Calculated results with some random noise added

Task: estimate the approximate HSE06 result for Cl on C's site next to Mg on Si's site in 4H-SiC [P63mc].
Answer: binding energy of the complex for $\mathrm{Cl_{C}}^{••}$ + $\mathrm{Mg_{Si}}$′′ → ($\mathrm{Cl_{C}}$–$\mathrm{Mg_{Si}}$)$^{×}$ (energy cost of separating the pair) 3.17 eV

Q: What does approximate HSE06 give for the ($\mathrm{Ta_{W}}$–$\mathrm{C_{S}}$) defect complex in 2H-tungsten disulfide [#194]?
A: The binding energy of the complex for $\mathrm{C_{S}}$′ + $\mathrm{Ta_{W}}$′ → ($\mathrm{C_{S}}$–$\mathrm{Ta_{W}}$)′′ (energy cost of separating the pair) is -0.64 eV.

Q: What does approximate HSE06 give for Ge on Ga's site next to interstitial N in wurtzite GaN [P63mc]?
A: The binding energy of the complex for $\mathrm{Ge_{Ga}}^{•}$ + $\mathrm{N_{i}}$′ → ($\mathrm{Ge_{Ga}}$–$\mathrm{N_{i}}$)$^{×}$ (energy cost of separating the pair) is 1.37 eV.

Task: estimate the approximate HSE06 result for the ($\mathrm{P_{Si}}$–$\mathrm{C_{Si}}$) defect complex in low quartz (silica).
Answer: binding energy of the complex for $\mathrm{C_{Si}}^{×}$ + $\mathrm{P_{Si}}^{•}$ → ($\mathrm{C_{Si}}$–$\mathrm{P_{Si}}$)$^{•}$ (energy cost of separating the pair) 0.38 eV

Task: estimate the approximate HSE06 result for the ($\mathrm{Ti_{Hf}}$–$\mathrm{Sr_{Hf}}$) defect complex in hafnium oxide [#29].
Answer: binding energy of the complex for E$_F$ = E$_v$ + E$_g$/2 (energy cost of separating the pair) -0.03 eV

Task: estimate the approximate HSE06 result for the ($\mathrm{Sb_{Sn}}$–$\mathrm{Al_{Sn}}$) defect complex in rutile tin dioxide.
Answer: binding energy of the complex for $\mathrm{Al_{Sn}}^{×}$ + $\mathrm{Sb_{Sn}}^{•}$ → ($\mathrm{Al_{Sn}}$–$\mathrm{Sb_{Sn}}$)$^{•}$ (energy cost of separating the pair) 0.3 eV

Q: What does approximate HSE06 give for Sr on Zr's site next to interstitial F in monoclinic ZrO2 [P21/c] (remark: Sr_Zr–F_i(0) can rearrange into a lower defect; the host may rearrange around Sr_Zr–F_i(0); Sr_Zr–F_i can rearrange into a lower defect; the host may rearrange around Sr_Zr(0); the host may rearrange around F_i(0); F_i can rearrange into a lower defect)?
A: The binding energy of the complex for neutral pair from neutral constituents (energy cost of separating the pair) is 1.81 eV.

Q: What does approximate HSE06 give for the ($\mathrm{F_{O}}$–$\mathrm{C_{O}}$) defect complex in HZO [#7] (an ordered alloy)?
A: The binding energy of the complex for neutral pair from neutral constituents (energy cost of separating the pair) is 2.31 eV.

Q: What does approximate HSE06 give for the ($\mathrm{Y_{Ge}}$–$\mathrm{N_{O}}$) defect complex in alpha-quartz germanium dioxide (remark: N_O–Y_Ge can rearrange into a lower defect; the host may rearrange around N_O–Y_Ge(+1); Y_Ge can rearrange into a lower defect)?
A: The binding energy of the complex for $\mathrm{N_{O}}^{•}$ + $\mathrm{Y_{Ge}}^{×}$ → ($\mathrm{N_{O}}$–$\mathrm{Y_{Ge}}$)$^{•}$ (energy cost of separating the pair) is 2.9 eV.

Q: What does approximate HSE06 give for the ($\mathrm{v_{Al}}$–$\mathrm{Be_{Al}}$) defect complex in zinc blende aluminum arsenide (remark: the host may rearrange around Be_Al–v_Al(0); Be_Al–v_Al can rearrange into a lower defect; v_Al can rearrange into a lower defect)?
A: The binding energy of the complex for neutral pair from neutral constituents (energy cost of separating the pair) is 1.55 eV.

Task: estimate the approximate HSE06 result for the ($\mathrm{v_{O}}$–$\mathrm{Li_{Ga}}$) defect complex in beta-gallium oxide.
Answer: binding energy of the complex for neutral pair from neutral constituents (energy cost of separating the pair) 4.9 eV

Task: estimate the approximate HSE06 result for the ($\mathrm{v_{Si}}$–$\mathrm{O_{N}}$) defect complex in beta-silicon nitride (remark: O_N–v_Si can rearrange into a lower defect; v_Si(-4) may not be converged; v_Si can rearrange into a lower defect).
Answer: binding energy of the complex for $\mathrm{O_{N}}^{•}$ + $\mathrm{v_{Si}}$′′′′ → ($\mathrm{O_{N}}$–$\mathrm{v_{Si}}$)′′′ (energy cost of separating the pair) 4.28 eV